To the reader: each result here is what a machine-learned model estimates the named functional would give, not a calculation or measurement. Some random noise has been added.

Surrogate HSE06 hybrid DFT puts the complex binding energy (isolated defects minus complex) for neutral defects for a pair made of a Bi substitutional on N and a Bi substitutional on Si in β-trisilicon tetranitride (P6_3/m, No. 176) at about 3.8 eV.
Our surrogate HSE06 hybrid DFT estimate of the binding energy (positive if they attract) (between neutral defects) for interstitial Cr next to interstitial Mn in ZrSiO4 (I41/amd) is about 0.68 eV.
Note on a pair made of H on the O site and the N interstitial (H_O–N_i) in anatase titanium dioxide: binding energy Eb (neutral defects, energy cost of separating the pair) with surrogate HSE06 hybrid DFT is 1.5 eV.
Result for a C atom occupying a Ga lattice site neighboring a Bi atom occupying a N lattice site in wurtzite gallium nitride (P63mc), surrogate HSE06 hybrid DFT level, binding energy of the complex (neutral pair from neutral constituents, positive means attraction): about 2.09 eV.
In the case of the Al–C complex (Al(i)–C(N)) in gallium mononitride (GaN), the complex binding energy (neutral pair from neutral constituents, energy cost of separating the pair) from surrogate HSE06 hybrid DFT is 3.6 eV.
Our surrogate HSE06 hybrid DFT estimate of the binding energy for neutral defects (isolated defects minus complex) for Cl<sub>O</sub>–Fe<sub>i</sub> in rhombohedral LAO (R-3c) is 0.43 eV.
In this work, the binding energy (positive if they attract) (between neutral defects) for the Niᵢ-Ruᵢ complex in 4H-SiC at the surrogate HSE06 hybrid DFT level is about 1.24 eV.
Our surrogate HSE06 hybrid DFT estimate of the complex binding energy for neutral defects (energy released on pairing) for B on Ti's site next to Sb on Sr's site in tetragonal SrTiO3 (I4/mcm) is 3.4 eV.
With surrogate HSE06 hybrid DFT, the pair binding energy for a complex of an extra S atom on the monolayer and an adsorbed Co atom at nearest-neighbour separation in single-layer molybdenum disulfide (remark: all defects neutral) is about 2.68 eV.
What does surrogate HSE06 hybrid DFT give for the binding energy (positive if they attract) (between neutral defects) of the Mn–O complex (Mn_i–O_i) in hafnon (HfSiO4)? 4.2 eV.
As for the (Li_i + Ni_i) complex in cubic Y2O3, the pairing energy for neutral defects (> 0 is attractive) with surrogate HSE06 hybrid DFT comes out at 1.0 eV.
The table lists the surrogate HSE06 hybrid DFT pair binding energy (isolated defects minus complex) for neutral pair from neutral constituents for the nickel-bismuth pair (Ni_Hf–Bi_O) in monoclinic HfO2 as 5.2 eV.
The surrogate HSE06 hybrid DFT number for the Eb (energy released on pairing) for neutral defects of Bi on N's site next to Si on Al's site in wurtzite AlN (P63mc) is 0.19 eV.
Question: For the Cu–F complex (Cu_i–F_i) in anatase TiO2, what is the binding energy (neutral pair from neutral constituents, isolated defects minus complex) in surrogate HSE06 hybrid DFT? Answer: 2.9 eV.
The short answer is that the surrogate HSE06 hybrid DFT pair dissociation energy (energy needed to split the neutral pair into isolated neutral defects) for the nearest-neighbour configuration of an adsorbed Mn atom and an extra Ti atom on the monolayer in single-layer tungsten disulfide is 3.2 eV.
We consider an arsenic atom occupying a titanium lattice site neighboring copper at an interstitial site in rutile TiO2, for which the surrogate HSE06 hybrid DFT complex binding energy (> 0 is attractive) for neutral pair from neutral constituents is about 0.5 eV.
Within the surrogate HSE06 hybrid DFT approximation, the association energy (isolated defects minus complex) for neutral pair from neutral constituents for Ta<sub>i</sub>–Na<sub>Mo</sub> in molybdenite (MoS<sub>2</sub>) (P6<sub>3</sub>/mmc) takes the value 2.6 eV.
Going by surrogate HSE06 hybrid DFT, the E$_{bind}$ for neutral pair from neutral constituents (positive if bound) for a vacancy–chromium defect pair (V$_{\mathrm{Te}}$–Cr$_{\mathrm{Zn}}$) in zinc-blende ZnTe should be about 0.31 eV.
